Provenance: each value below was estimated by a machine-learned model emulating the named method, and none was calculated or measured. Some random noise has been added.

The work of separation (relaxed separated slabs minus the joined interface, per unit area, with the impurity on its preferred side) that ML-estimated r²SCAN assigns to Cr(110) on baddeleyite-type ZrO2(111) with 10.1 atoms/nm² of H where the two meet (remark: not checked against measurements) is 1.16 J/m².
For Au(111) on B-terminated TiB2(0001) with 5.4e14 atoms/cm² of O where the two meet (remark: not checked against measurements), ML-estimated r²SCAN gives the impurity-modified work of separation as about 0.70 J/m².
Applied to the Pb(111)/MgF2(110) interface with 9.5 H atoms per square nanometre (remark: not checked against measurements), ML-estimated r²SCAN gives the relaxed separation energy per unit area as 0.08 J/m².
The ML-estimated r²SCAN+rVV10 result for the relaxed separation energy per unit area of Ni(001)/zinc blende-type SiC(110) with Mg at a dose of 1.2e15 cm^-2 between film and substrate (remark: this method failed its lab check) is 2.4 J/m².
In the ML-estimated r²SCAN+rVV10 description of the RuAl(110)/Mg-terminated KMgF3(001) boundary decorated with S at an areal density of 7.4 nm^-2 (remark: this method failed a lab check: a work of adhesion's change between two substrates), the work of separation (relaxed separated slabs minus the joined interface, per unit area, with the impurity on its preferred side) is 0.3 J/m².
